This document contains no calculations or measurements, only machine-learned estimates of what each named method would give. Some random noise has been added.

We report the ML-predicted r²SCAN segregation energy (dopant energy at the best interface site minus that inside the semiconductor) for substitutional carbon on the Si site located at the silicon(110)/CuAl (relaxed from COD 9017528) boundary (remark: an idealized interface) as -1.1 eV.
Turning to the titanium–tungsten complex (Ti_i–W_i) in HfSiO4 (I4_1/amd), the ML-predicted HSE06 association energy (neutral pair from neutral constituents, energy cost of separating the pair) amounts to 1.3 eV.
For Sc$_{2}$Pt on silicon(111) with the Zr_i defect at the interface (remark: an idealized interface), the segregation energy per atom (most stable interface position minus a position inside the semiconductor) at the ML-predicted r²SCAN level of theory is about -0.78 eV.
For the palladium(111)/PtCoO$_{2}$(11$\bar{2}$0) junction incorporating 4.3 atoms of silicon per square nanometre (remark: not checked against measurements), the relaxed separation work at the ML-predicted r²SCAN level of theory is 2.68 J m-2.
